Machine-learning estimates.

We ran an ML model of a dielectric-dependent hybrid with spin–orbit coupling on the β-(Al0.25Ga0.75)2O3/β-Al0.5In0.25Ga1.25O3 heterojunction grown on β-AlGaO3(−201) (remark: this method failed a lab check) and found that its valence band offset (β-Al0.5Ga1.5O3 relative to β-Al0.5In0.25Ga1.25O3) is -0.25 eV. We ran ML-r2SCAN+U on Fe3Si4O12 (P-1, triclinic) and found that its average electron effective mass is 34 m0. When amorphous Al46Zr28La26 oxide is calculated with ML-r2SCAN meta-GGA (remark: a learned potential made the glass), the static relative permittivity is 17.3. When amorphous Sb15Ge13S55Te17 is calculated with ML-r2SCAN with HSE06's shift (remark: a learned potential made the glass; this method failed a lab check), the estimated Tauc gap is 1.44 eV. When amorphous SiC30.667N1.667 (1.983 g/cc) is calculated with ML-r2SCAN+rVV10 (remark: a learned potential made the glass), the per-atom formation energy is 0.52 eV atom⁻¹. We ran an ML model of the study of a defect (r2SCAN+rVV10, against HSE06's band edges) on Na on the Zn site in ZnInAsSe (R3m, rhombohedral) (remark: further charges may be stable) and found that its E_f(defect) at E_F = (E_V + E_C)/2 for the most favorable chemical potentials is 0.85 eV. We ran ML-HSE06 hybrid DFT on the (001) facet of InAl2As3 (Cmc21, orthorhombic) (from the bulk band edges) and found that its IP is 5.55 eV. When the (101) surface of Y4C2N (I4/mmm) is calculated with ML-r2SCAN meta-GGA, the E_surf is 1.21 J/m². We ran ML-r2SCAN meta-GGA on Ti4NbCN4 (P63/mmc, hexagonal) and found that its room-temperature resistivity is 43.1 μΩ-cm. When Y9Th3Al2Si9RhO42 (R-3m, rhombohedral) is calculated with ML-HSE06 hybrid DFT, the estimated E_g is 3.79 eV. We ran ML-r2SCAN meta-GGA on amorphous Sn14Hf10.4In7.5Zn3.9O64.1 (remark: a learned potential made the glass) and found that its static relative permittivity is 16.2. We ran ML-HSE06 hybrid DFT on the (112) facet of Zn4BeSe5 (I-4m2, tetragonal) (from the bulk band edges) and found that its IP is 6.28 eV. We ran ML-PBEsol with spin–orbit coupling on La9Ge14Ir9Au8 (P-4m2) and found that its room-temperature resistivity is 81 μΩ-cm. We ran ML-r2SCAN+rVV10 on I4/mcm CoSn2(101) on P4/mmm TaRu(101), fit 4 (remark: this method failed a lab check) and found that its work of separation W_sep is 2.83 J/m². We ran ML-r2SCAN with HSE06 band edges on Nb on the Hf site in hafnium oxysulfide (P213, cubic) (at the allowed chemical potentials that minimize its formation energy) (remark: further charges may be stable) and found that its formation energy for E_F in the middle of the band gap is 1.56 eV. We ran ML-r2SCAN meta-GGA on Ba3RaTi3O10 (P-1, triclinic) and found that its formation enthalpy is -3.32 eV atom⁻¹. We ran ML-r2SCAN meta-GGA on Sc4CoZn3 (Im-3m, cubic) and found that its Drude plasma energy ħΩ_p is 3.78 eV. When Na(110) deposited on SrF2(110) is calculated with ML-r2SCAN+rVV10 (remark: this method failed a lab check), the work of separation W_sep is 0.40 J/m². We ran ML-r2SCAN+rVV10 on orthorhombic Sr3Sn2O7(001) covered by TiSi2(021) (Cmcm), lattice match 2 (remark: this method failed a lab check) and found that its work of separation W_sep is 1.69 J/m². We ran ML-DFT (PBEsol) on O3NAs (Cmcm, orthorhombic) and found that its bulk modulus B is 22.3 GPa. When the (100) facet of Ta5MoC4 (P4mm, tetragonal) is calculated with an ML model of the study of adsorption in HSE06 (starting from r2SCAN's structures), the E_ads of CO (HSE06) is -2.74 eV. We ran ML-HSE06 with spin–orbit coupling on the In0.1875Al0.125Ga0.6875As/InAlAs (In content 6.25%) heterojunction grown on GaSb(110) (remark: this method failed a lab check) and found that its conduction band offset (In0.0625Al0.9375As relative to In0.1875Al0.125Ga0.6875As) is 0.76 eV. When diamond(100) with a Lu overlayer is calculated with ML-r2SCAN meta-GGA, the specific interfacial energy is 1.78 J/m². When Re(0001) on Ta2Si(101) (CuAl2 structure) is calculated with ML-r2SCAN+rVV10 (remark: this method failed a lab check), the work of separation W_sep is 5.00 J/m².